Values estimated by a neural network for materials that may not exist (not first-principles results)

| crystal | symmetry | functional | absorption of a small sphere in water (400 to 700 nm) [μm²/μm³] |
|---|---|---|---|
| VPt2Ir8 | C2/m | ML-r2SCAN | 7.3 |
| Ni6Al5Au | No. 10 | ML-r2SCAN | 21 |
| CeHfRe2GeN7 | Fm-3m | ML-r2SCAN | 10 |
| Ti8Ir7Pt8Rh8W | No. 47 | ML-r2SCAN | 6.4 |
| CaAuAl9 | No. 194 | ML-r2SCAN | 7.3 |
| ScIr2Si2 | No. 129 | ML-r2SCAN | 15 |
| ScAl5Sn21Os9Pd | No. 6 | ML-r2SCAN | 7.9 |
| Zr12GaCu7Au16 | No. 12 | ML-r2SCAN | 16 |